| Crystal | Space group | Functional | Spin-splitting parameter α of the valence band [eV Å] |
|---|---|---|---|
| InFr₅Te₄ | P-42m, no. 111 | ML-r2SCAN with spin–orbit coupling | 0.120 |
| LiSi₂Hg₄SbSe₈S₂ | P-42m, no. 111 | ML-r2SCAN with spin–orbit coupling | 0.262 |